Estimated by a model fitted to DFT

## HfZrO4 [Pc], C on O's site next to Ca on Hf's site, an ordered alloy
surrogate HSE06 results
binding energy (positive if they attract) (C_O(-2) + Ca_Hf(-2) → C_O–Ca_Hf(-4)): -1.23 eV